- K2TlI5 in No. 143: ML-r2SCAN + SOC r2SCAN gap with the coupling 0.75 eV
- CaAg11Ta in C2/m: ML-r2SCAN width of hyperbolic range 0.000 eV
- Ca3Mn2P4H2O8 in No. 167: ML-r2SCAN+rVV10 shifted to the HSE06 gap direct absorption at 589 nm 0.0 per μm
- P63/m LaBr3(10-11) on P-4m2 AlInP2(112) [zincblende (110)]: ML-r2SCAN+rVV10 interface dipole -0.04 eV
- YRhAlGe2 in No. 129: ML-r2SCAN interband ε2 (1.5 eV) 23.2
- Sc2Si2O7 (scandium disilicate) in No. 227, N_O, growth conditions giving the lowest defect formation energy: ML-r2SCAN with HSE06 band edges (remark: further charges may be stable) formation energy with Fermi level at valence band top (charge -1) 4.37 eV
- Rb2PuS3 in No. 12: ML-r2SCAN+rVV10 magnetisation 0.276 T
- Sr(111) on top of S-terminated Ti2SC(0001) (211 MAX structure): ML-r2SCAN+rVV10 (remark: this method failed a lab check) work of adhesion (at most twice the metal's surface energy) 0.89 J/m²